# Values estimated by a neural network for possibly hypothetical materials

Formula & Symmetry & System & Theory & Remark & Result \\
\hline
ScTcB$_{2}$ & No. 62 & - & ML-r2SCAN meta-GGA & - & ρ(300 K) 76 μΩ-cm \\
amorphous SiO$_{2}$/HfO$_{2}$ gate stack with 75% Cs–25% Sr oxide dipole layer & - & - & ML-r2SCAN meta-GGA & a learned potential made the glass; this method failed a lab check; the HfO2 is largely crystalline & change in threshold voltage -2.056 V \\
FeAlV$_{2}$O$_{8}$ & No. 12 & - & ML-r2SCAN+U & - & G-modulus 67 GPa \\
BaZr$_{0.5}$Ti$_{0.5}$O$_{3}$–K$_{0.5}$Ag$_{0.5}$Ta$_{0.75}$Nb$_{0.25}$O$_{3}$ heterointerface, strained to Ba$_{0.5}$Pb$_{0.5}$Hf$_{0.25}$Sn$_{0.75}$O$_{3}$ (001) & - & - & an ML model of a dielectric-dependent hybrid+SOC & this method failed a lab check & VBO (BaZr$_{0.5}$Ti$_{0.5}$O$_{3}$ relative to K$_{0.5}$Ag$_{0.5}$Ta$_{0.75}$Nb$_{0.25}$O$_{3}$) -0.28 eV \\
Pb$_{2}$AlO$_{2}$ & No. 166 & - & ML-r2SCAN meta-GGA & - & G-modulus 25.1 GPa \\
BaClH & P213 & (100) surface & ML-r2SCAN meta-GGA & - & surface energy 0.37 J/m² \\
amorphous Si$_{0.73}$Hf$_{0.11}$Sr$_{0.1}$Lu$_{0.06}$O$_{1.87}$ & - & - & ML-r2SCAN with HSE06's shift & a learned potential made the glass; this method failed a lab check & estimated Tauc gap energy E$_{T}$ 6.43 eV \\
Ag$_{2}$CuRhO$_{4}$ & No. 10 & - & ML-r2SCAN meta-GGA & - & estimated electronic band gap 0.00 eV \\